Estimated by a model fitted to DFT

We ran estimated r2SCAN+rVV10 on the cubic ZrMo2(110)/hexagonal CdSe(11-20) interface (remark: this method failed a lab check: work of separation) and found that its work of separation per unit area is 2.03 J/m2.
When the orthorhombic CuSe2(010)/D019 Ti3Al(0001) interface is calculated with estimated r2SCAN+rVV10, the work of separation per unit area is 3.21 J/m2.
When the cubic PdCu3(100)/cubic AlAs(100) interface is calculated with estimated r2SCAN+rVV10 (remark: this method failed a lab check: work of separation), the work of separation per unit area is 2.24 J/m2.
We ran estimated r2SCAN+rVV10 on the face-centered cubic Pd(111)/1T-PtTe2(0001) interface and found that its work of separation per unit area is 2.02 J/m2.
When the orthorhombic ZrSi(010)/cubic NaCl(100) interface is calculated with estimated r2SCAN+rVV10 (remark: this method failed a lab check: work of separation), the work of separation per unit area is 0.57 J/m2.
When the B2 TmTl(100)/hexagonal PtSb(10-11) interface is calculated with estimated r2SCAN+rVV10, the work of separation per unit area is 3.4 J/m2.
We ran estimated r2SCAN+rVV10 on the cubic HfW2(100)/cubic KBr(100) interface (remark: this method failed a lab check: work of separation) and found that its work of separation per unit area is 0.71 J/m2.
We ran estimated r2SCAN+rVV10 on I41md NbP(101) on Fm-3m Li2S(111) (remark: this method failed a lab check: work of separation) and found that its work of separation per unit area is 0.49 J/m2.
When P42/mnm RuO2(110) on Fm-3m ZrO2(111) is calculated with estimated r2SCAN+rVV10 (remark: this method failed a lab check: work of separation), the work of separation per unit area is 1.34 J/m2.
We ran estimated r2SCAN+rVV10 on Pm-3m MgAu(110) on Fm-3m Co2MnGa(110) and found that its work of separation per unit area is 2.65 J/m2.
When the orthorhombic CuSe2(001)/pyrite-type PdSb2(100) interface is calculated with estimated r2SCAN+rVV10, the work of separation per unit area is 0.95 J/m2.
When the orthorhombic V3B4(001)/cubic NdSe(100) interface is calculated with estimated r2SCAN+rVV10, the work of separation per unit area is 2.6 J/m2.
We ran estimated r2SCAN+rVV10 on the tetragonal FePt(001)/cubic ScAl3(111) interface and found that its work of separation per unit area is 3.98 J/m2.
We ran estimated r2SCAN+rVV10 on the CsCl-type HoRh(100)/hexagonal Ti(0001) interface and found that its work of separation per unit area is 4.79 J/m2.
We ran estimated r2SCAN+rVV10 on I4/mmm MoSi2(001) on Im-3m Nb(100) and found that its work of separation per unit area is 5.3 J/m2.
When Mg(0001)/rutile-structured MgF2(101) is calculated with estimated r2SCAN+rVV10 (remark: this method failed a lab check: a work of adhesion's change between two substrates), the interface separation energy is 0.49 J/m2.
When P63/m Nb3Se4(10-10) on R-3m Pt2Te3(0001) is calculated with estimated r2SCAN+rVV10, the work of separation per unit area is 0.85 J/m2.
We ran estimated r2SCAN+rVV10 on Cmcm TaB(010) on P4/nmm Ba2OTe(001) (remark: this method failed a lab check: work of separation) and found that its work of separation per unit area is 1.25 J/m2.
We ran estimated r2SCAN+rVV10 on Ccce AuSn4(001) on Pm-3m LaSn3(111) and found that its work of separation per unit area is 1.23 J/m2.
We ran estimated r2SCAN+rVV10 on the cubic Si(111)/tetragonal Sr2ZnN2(001) interface and found that its work of separation per unit area is 0.96 J/m2.
We ran estimated r2SCAN+rVV10 on the Cu3Au-type NbIr3(110)/rhombohedral CdCl2(0001) interface (remark: this method failed a lab check: work of separation) and found that its work of separation per unit area is 0.88 J/m2.
When the tetragonal ZrH2(101)/1:2 ordered perovskite Ba3MgNb2O9(01-11) interface is calculated with estimated r2SCAN+rVV10 (remark: this method failed a lab check: work of separation), the work of separation per unit area is 1.65 J/m2.
When Pt(001)/N-terminated antiperovskite-structured Ti3AlN(001) is calculated with estimated r2SCAN+rVV10 (remark: this method has passed no lab check, and failed one on pairs that react), the interface separation energy is 4.75 J/m2.
We ran estimated r2SCAN+rVV10 on the rhombohedral Ni3C(10-14)/tetragonal CdSnP2(110) interface (remark: this method failed a lab check: work of separation) and found that its work of separation per unit area is 3.13 J/m2.